{"compound": "tetragonal AgAuF4 (112)/V2O5 (001) (C2/c) interface", "method": "ML-r2SCAN+rVV10 with HSE06 band edges", "valence-band offset (film minus the substrate) [eV]": 0.41}
{"compound": "Cs3SCl", "space_group": "Cmcm", "system": "(130) facet", "method": "ML-DFT-r2SCAN", "ionization potential [eV]": 2.95}